Estimated by a model fitted to DFT

When interstitial Cr next to interstitial Cu in HfO2 (Pca21) is calculated with ML-predicted HSE06, the pairing energy (energy cost of separating the pair) for (Cr$_{i}$–Cu$_{i}$)′′′′ from Cr$_{i}$′′′ + Cu$_{i}$′ is 0.48 eV.
We ran surrogate HSE06 on interstitial Cu next to interstitial Cu in alpha-Al2O3 (R-3c) and found that its pairing energy (energy cost of separating the pair) for n-type limit, E$_{F}$ = E$_{c}$ is 0.74 eV.
We ran ML-estimated HSE06 on Ag on Si's site next to interstitial Cr in 4H-SiC (P63mc) and found that its pairing energy (energy cost of separating the pair) for neutral pair from neutral constituents is 4.01 eV.
We ran ML-predicted HSE06 on the Be–W complex (BeZr–WZr) in monoclinic zirconia (No. 14) and found that its pairing energy (energy cost of separating the pair) for (Be$_{Zr}$–W$_{Zr}$)$^{×}$ from Be$_{Zr}$′′ + W$_{Zr}^{••}$ is 1.27 eV.
We ran estimated HSE06 on interstitial K next to interstitial O in diamond cubic Si (Fd-3m) and found that its pairing energy (energy cost of separating the pair) for neutral pair from neutral constituents is 0.38 eV.
When Sc on Si's site next to interstitial Na in α-quartz SiO2 (P3221) is calculated with surrogate HSE06, the pairing energy (energy cost of separating the pair) for (Sc$_{Si}$–Na$_{i}$)$^{×}$ from Sc$_{Si}$′ + Na$_{i}^{•}$ is 1.32 eV.
We ran estimated HSE06 on the La–Na complex (La$_{B}$–Na$_{i}$) in h-boron nitride (No. 194) and found that its pairing energy (energy cost of separating the pair) for (La$_{B}$–Na$_{i}$)$^{•}$ from La$_{B}^{×}$ + Na$_{i}^{•}$ is 1.04 eV.
We ran ML-estimated HSE06 on the As–F complex (As$_{Ga}$–F$_{i}$) in GaN (gallium nitride) and found that its pairing energy (energy cost of separating the pair) for (As$_{Ga}$–F$_{i}$)′ from As$_{Ga}^{×}$ + F$_{i}$′ is 0.51 eV.